Surrogate-model predictions

Task: estimate the surrogate r2SCAN+rVV10 result for NiSb (0001) (P63/mmc)/WC (11-20) (P-6m2).
Answer: interfacial work of separation 4.3 J/m²

Q: What does surrogate r2SCAN+rVV10 give for YB2 (11-20) (P6/mmm)/Si3N4 (10-10) (P31c) (remark: this method failed a lab check: work of separation)?
A: The interfacial work of separation is 2.9 J/m².